Ag2LuF5 in Pnma, No. 62 by ML-r2SCAN => electron effective mass 0.53 electron masses
SrPdV2O8 in P-3m1, No. 164 by ML-r2SCAN => bulk modulus 78 GPa
Sr2Ga6O11 in I4/mcm, No. 140, point defect Pt_Ga by ML-r2SCAN with HSE06 band edges (remark: further charges may be stable) => transition level above valence band (+1/0) 2.85 eV
TlIrIO6 in P312, No. 149, (2-1-12) surface, from the bulk band edges by ML-r2SCAN => ionization energy 5.60 eV
Nd8Cr7RuO24 in P-1 by ML-r2SCAN+U => formation energy -3.06 eV per atom
Co dissolved in Pt at 800 K by ML-r2SCAN => free energy of segregation to grain boundaries 0.05 eV
CaIrAl4 in Pmma by ML-r2SCAN => plasma frequency 3.74 eV
Y2AlSe in Cmcm, No. 63 by ML-r2SCAN+rVV10 => bulk modulus 75 GPa